Values estimated by a neural network for real and hypothetical materials.

a-Sn27Si8Te65 by ML-r2SCAN (remark: a learned potential made the glass) → static dielectric constant 33